Estimates, from a fitted model

ML-estimated band gap [eV]
Sr2MnSeO6: 2.23
Sn0.96Co0.04O2: 3.69
Zn6S5F2: 2.89
RhAs4 (rhodium arsenide): 0.46
Ba0.95Sr0.05ZnSe2O6: 4.66
Cu7GeSe2.5Te2.5I: 1.10
CsHo7Se11 (cesium holmium selenide): 1.66
NaSb(ZrS3)2: 1.72